Crystal & Symmetry & Case & Functional & Remark & Result \\
\hline
Na2Ca7O8 & P-3m1 & - & ML-r²SCAN+rVV10 & - & bulk elastic modulus 102 GPa \\
SrZr0.25Ti0.75O3/NaTaO3 grown on PbHfO3(001) & - & - & an ML model of a dielectric-dependent hybrid + SOC & this method failed a lab check & valence band offset ΔEv (positive if lower in NaTaO3) 0.16 eV \\
Cu3Au(111) (Pm-3m) grown on ScAlN2(100) (Pmc2_1) [wurtzite (11-20)], coincidence cell 2 & - & - & ML-r²SCAN+rVV10 & this method failed a lab check & separation work 1.85 J/m^2 \\
HfNi2SbP2 & R-3m, rhombohedral & - & ML-r2SCAN & - & G 51 GPa \\
Cs2AcF5 & Pnma, orthorhombic & - & ML-r2SCAN & - & bulk elastic modulus 31.7 GPa \\
LaAu3Al9 (10-10) & R32, rhombohedral & - & ML-r2SCAN & - & work function φ 4.04 eV \\
Ba5ZrP4F2 & Amm2 & (100) surface, from the bulk band edges & ML-r2SCAN & - & E_vac − E_VBM 2.74 eV \\
Na5Mn5Al2Cr4Ga2Fe2 & P3m1, trigonal & Al and Ga on each other's sites, charge: 0 & ML-r2SCAN & - & energy cost of swapping two nearby atoms -0.04 eV \\
Hf3SiO8 & P-1 & (-112) surface, from the bulk band edges & ML-r2SCAN & - & E_vac − E_VBM 7.56 eV \\
Sr3CdB8S16 & P2 & (10-1) surface & ML-r2SCAN & - & surface energy σ 0.36 J/m^2 \\
PdPt6Al & P4/mmm & - & ML-r2SCAN & - & G 72 GPa \\
MnFeVO5 (100) & Cmc2_1, orthorhombic & from the bulk band edges & ML-r²SCAN+U & - & E_vac − E_VBM 5.95 eV \\